Machine-learning estimates, not calculations

Calculations on Pnnm CuSe₂(010) on an I4/mcm CuAl₂(101) substrate with surrogate r2SCAN+rVV10 yield an interfacial work of separation of 1.56 J/m².
With surrogate r2SCAN+rVV10, we obtain for Pd(111) deposited on BaO-ended BaTiO₃(001) (remark: this method failed a lab check: a work of adhesion's change between two substrates) an interfacial work of separation of 0.89 J/m².
Calculations on Fm-3m SnF3(100) on P3121 BaZnO2(01-12) with surrogate r2SCAN+rVV10 yield an interfacial work of separation of 1.34 J/m².
Calculations on P4/mbm Nb₃Si₂(100) on an I4/mmm Y₂BiO₂(101) substrate with surrogate r2SCAN+rVV10 yield an interfacial work of separation of 1.96 J/m².
Calculations on P6₃/mmc CrSb(0001) on a P4₂/mnm MoO₂(100) substrate with surrogate r2SCAN+rVV10 yield an interfacial work of separation of 1.9 J/m².
Calculations on Fm3̄m Au(100) on a Fm3̄m LaSb(100) substrate with surrogate r2SCAN+rVV10 yield an interfacial work of separation of 1.81 J/m².
Calculations on Cmcm Hf₃AlN(021) on a P2/c InNbO₄(010) substrate with surrogate r2SCAN+rVV10 (remark: this method failed a lab check: work of separation) yield an interfacial work of separation of 2.87 J/m².
Calculations on P4/mmm PdHg(110) on Pmn21 WTe2(001) with surrogate r2SCAN+rVV10 yield an interfacial work of separation of 0.68 J/m².
With surrogate r2SCAN+rVV10, we obtain for I4₁/amd Sn(101) on a R3̄m As(0001) substrate an interfacial work of separation of 0.53 J/m².
Calculations on I4/mcm CuAl2(211) on I41md TaP(103) with surrogate r2SCAN+rVV10 yield an interfacial work of separation of 2.19 J/m².
Calculations on Pm3̄m TmIn₃(100) on a P6₃/mmc Tb(0001) substrate with surrogate r2SCAN+rVV10 yield an interfacial work of separation of 2.46 J/m².
With surrogate r2SCAN+rVV10, we obtain for Pm-3m Ti3AlC(100) on F-43m VFeSb(110) (remark: this method failed a lab check: work of separation) an interfacial work of separation of 3.26 J/m².
Calculations on Im3̄m Ta(110) on a Pm3̄m LaZn(110) substrate with surrogate r2SCAN+rVV10 yield an interfacial work of separation of 2.9 J/m².
With surrogate r2SCAN+rVV10, we obtain for Fm3̄m Cu(100) on a Fm3̄m Rh₂P(111) substrate an interfacial work of separation of 2.68 J/m².
Calculations on P6₃/mmc NiSb(101̄0) on a F4̄3m ZnS(110) substrate with surrogate r2SCAN+rVV10 (remark: this method failed a lab check: work of separation) yield an interfacial work of separation of 0.37 J/m².
With surrogate r2SCAN+rVV10, we obtain for I4/mmm TiH₂(101) on a P4/mbm V₃B₂(110) substrate an interfacial work of separation of 3.69 J/m².